At the ML-r²SCAN with spin–orbit coupling level, TiMgF6 (Cmme) shows a r2SCAN-calculated gap including spin-orbit effects of 5.08 eV.
At the ML-r²SCAN with spin–orbit coupling level, Ag3BiS2 (I4132) shows a r2SCAN-calculated gap including spin-orbit effects of 0.35 eV.
According to ML-r²SCAN with spin–orbit coupling, trigonal LiFTl2H6 (P-3m1) has a r2SCAN-calculated gap including spin-orbit effects of 2.68 eV.
According to ML-r²SCAN with spin–orbit coupling, monoclinic CsRb3Li2As2 (Pm) has a r2SCAN-calculated gap including spin-orbit effects of 0.90 eV.
At the ML-r²SCAN with spin–orbit coupling level, GaPO4 (Cc) shows a r2SCAN-calculated gap including spin-orbit effects of 5.37 eV.
According to ML-r²SCAN with spin–orbit coupling, trigonal zirconium selenite (Zr(SeO3)2) (P-3m1) has a r2SCAN-calculated gap including spin-orbit effects of 4.25 eV.
According to ML-r²SCAN with spin–orbit coupling, tetragonal CaHg2MgF8 (I-4m2) has a r2SCAN-calculated gap including spin-orbit effects of 2.78 eV.
At the ML-r²SCAN with spin–orbit coupling level, triclinic Cs4AgZnAs2 (P-1) shows a r2SCAN-calculated gap including spin-orbit effects of 0.82 eV.